Estimates for ideal, clean interfaces

ML-r2SCAN+rVV10 run on P6/mmm MgB2(0001) on P21/m MoTe2(001) finished: work of separation per unit area = 0.85 J/m2
ML-r2SCAN+rVV10 run on F-43m ZnSe(100) on Pm-3m ScF3(100) finished: work of separation per unit area = 0.87 J/m2
ML-r2SCAN+rVV10 run on WC(10-11)/Sr2Sn(100) (remark: this method failed a lab check: work of separation) finished: work of separation per unit area = 1.65 J/m2
ML-r2SCAN+rVV10 run on Ir2P(100)/CuAl(001) finished: work of separation per unit area = 5.9 J/m2